Estimates for ideal, clean interfaces

{"compound": "AlAs (110) [F-43m] with a Li2AgSb (110) [F-43m] overlayer", "method": "estimated r2SCAN+rVV10", "work of separation W_sep [J/m2]": 0.75}
{"compound": "Pm-3m YAg(110) on Fm-3m Ir2P(100)", "method": "estimated r2SCAN+rVV10", "work of separation W_sep [J/m2]": 4.41}
{"compound": "LiGa (100) [Fd-3m] with a WB (001) [I41/amd] overlayer", "method": "estimated r2SCAN+rVV10", "work of separation W_sep [J/m2]": 2.49}
{"compound": "Im-3m Nb(100) on Fm-3m Al(110)", "method": "estimated r2SCAN+rVV10", "work of separation W_sep [J/m2]": 3.83}